Neural-network predictions for materials that may not exist

ML-DFT-r2SCAN run on a-Hf₅₄Cr₁₆B₃₀ (at.%) (remark: a learned potential made the glass) finished: dens. = 11.69 g/cm^3
ML-DFT-HSE06 run on (102̄) Hf₂TiN₄ surface in P2/m, no. 10, from the bulk band edges finished: VBM depth below vacuum = 5.37 eV
ML-DFT-r2SCAN run on V₄CrPdRu₂ in Fm3̄m, no. 225 finished: intraband plasma frequency = 3.64 eV
ML-r2SCAN+U and HSE06 run on Zn₅I₂O₁₂ in P312, no. 149 finished: ε_inf = 3.84
ML-r2SCAN+U run on BaCd₄Rh₅O₁₅ in P4/mmm, no. 123 finished: intraband plasma frequency = 1.63 eV
ML-DFT-r2SCAN run on (101̄1) Pt₇Ir₆ surface in R3̄m, no. 166 finished: surface energy σ = 2.17 J m⁻²
ML-DFT-r2SCAN run on Y2Au4Cu2B in I4/mmm finished: predicted Eg = 0.00 eV
ML-r2SCAN with HSE06 band edges run on ZnTe(001) covered by Y₂Au (remark: this method failed a lab check) finished: Schottky barrier height for electrons = 0.68 eV
ML-DFT-r2SCAN run on melt-quenched amorphous Sc₁₇Nb₁₅Sb₃₇Se₃₁ (at.%) (remark: a learned potential made the glass) finished: static dielectric constant = 26.4
ML-DD-RSH-CAM run on LiTaF6 in R-3, S on F's site (remark: further charges may be stable) finished: acceptor ionization energy (-/0) = 8.33 eV
ML-r2SCAN+rVV10 run on Rb₂Mg₃Te₄ in Pm, no. 6 (remark: without LO-TO splitting) finished: highest Γ-point phonon frequency = 314 cm^-1
ML-DFT-r2SCAN run on AlNbO₃ in P1̄, no. 2 finished: conduction-band effective mass = 1.86 mₑ